Estimated by a model fitted to DFT

| formula | space group | case | theory | migration barrier [eV] |
|---|---|---|---|---|
| Si | Fd-3m | Hf hopping between interstitial positions, diamond-cubic, +4 charge state | estimated r2SCAN | 1.7 |
| CaF2 | Fm-3m | vacancy-assisted diffusion of substitutional B on Ca sites, fluorite-type, -1 charge state | estimated r2SCAN | 1.63 |
| SiC | P63mc | vacancy-assisted diffusion of substitutional In on C sites, 4H, neutral | estimated HSE06 | 5.13 |
| BeO | P63mc | Au hopping between interstitial positions, wurtzite, neutral | estimated r2SCAN | 0.92 |
| BN | F-43m | Pd hopping between interstitial positions, zinc-blende, neutral | ML-estimated r2SCAN | 1.06 |
| SnO2 | P42/mnm | Ge hopping between interstitial positions, rutile, +4 charge state | ML-r2SCAN | 0.51 |
| Si2N2O | Cmc21 | Ga hopping between interstitial positions, orthorhombic, +3 charge state | ML-estimated HSE06 | 0.77 |
| ZnS | F-43m | vacancy-assisted diffusion of substitutional Lu on Zn sites, zinc-blende, -1 charge state | ML-r2SCAN | 1.59 |
| ZrO2 | P21/c | vacancy-assisted diffusion of substitutional Ca on Zr sites, monoclinic, -6 charge state | estimated r2SCAN | 2.49 |
| La2O3 | P-3m1 | C migration by the interstitial mechanism, hexagonal, charge 0 | ML-estimated r2SCAN | 1.55 |
| GaP | F-43m | S migration by the interstitial mechanism, zinc-blende, charge +2 | ML-predicted HSE06 | 1.6 |
| Y2O3 | Ia-3 | Co migration by the interstitial mechanism, bixbyite, charge +2 | estimated r2SCAN | 1.06 |
| BAs | F-43m | Cu hopping between interstitial positions, zinc-blende, neutral | ML-predicted HSE06 | 1.08 |
| InP | F-43m | vacancy-assisted diffusion of substitutional Lu on In sites, zinc-blende, -3 charge state | ML-predicted r2SCAN | 1.71 |
| HfO2 | P21/c | Cr migration by the interstitial mechanism, monoclinic, charge 0 | ML-estimated HSE06 | 2.64 |
| MoS2 | P63/mmc | In hopping between interstitial positions, bulk 2H, +3 charge state | ML-predicted HSE06 | 1.28 |